Surrogate-model predictions

At the surrogate HSE06 level, W at a Si site beside F at a Si site in SiGe, ordered as zinc blende (the real alloy is random) shows a binding energy (Fermi level at mid-gap) of 0.88 eV. According to ML-predicted HSE06, substitutional aluminum on the hafnium sublattice next to a nitrogen atom at an interstitial site in monoclinic HfO2 has a stabilization energy of the pair in Al_Hf(+1) + N_i(+3) → Al_Hf–N_i(+4) of 2.31 eV. At the ML-predicted HSE06 level, the Na interstitial as a nearest neighbour of the Cu interstitial in alpha-quartz SiO2 (P3221) shows a binding energy evaluated at the valence band's top of -1.44 eV. At the ML-HSE06 level, a complex of substitutional Si on the As sublattice and a F atom at an interstitial site in zinc-blende GaAs shows a binding energy of the pair in charge state -2 of -0.26 eV. According to ML-estimated HSE06, an interstitial Na atom and substitutional Ca on the B site on neighbouring sites in BN (F-43m) has a complex binding energy, Ca_B(-1) + Na_i(+1) → Ca_B–Na_i(0) of 1.41 eV. At the estimated HSE06 level, bismuth replacing a germanium atom next to nitrogen substituting for germanium in Ge-I shows a neutral complex dissociation energy of 1.69 eV. At the ML-HSE06 level, In on Hf's site next to Zn on Hf's site in HfZrO4 (Pc) (an ordered alloy) shows a binding energy of the neutral pair of 0.8 eV. According to ML-predicted HSE06, a complex of a Sr atom occupying a Si site and Y on the Si site in sinoite (Si2N2O) has a binding energy (positive if they attract) (between neutral defects) of 1.4 eV. At the ML-predicted HSE06 level, the S_C-Cr_i pair in C (Fd-3m) shows a binding energy of the pair in charge state 0 of 3.41 eV. At the ML-HSE06 level, a nearest-neighbor pair of substitutional Sn on the Ga sublattice and Si on the Sb site in zinc-blende GaSb shows a binding energy evaluated at mid-gap of 0.38 eV. At the ML-predicted HSE06 level, the nearest-neighbour pair of the As-on-O substitution and the V_Sn defect in rutile SnO2 shows a binding energy (positive if they attract) (As_O(+3) + v_Sn(0) → As_O–v_Sn(+3)) of 7.16 eV. At the ML-estimated HSE06 level, Mg on Zn's site next to Sr on Zn's site in InGaZnO4 (P2/m) (an ordered alloy) shows a reaction energy gain for Mg_Zn(0) + Sr_Zn(+1) → Mg_Zn–Sr_Zn(+1) of 0.06 eV.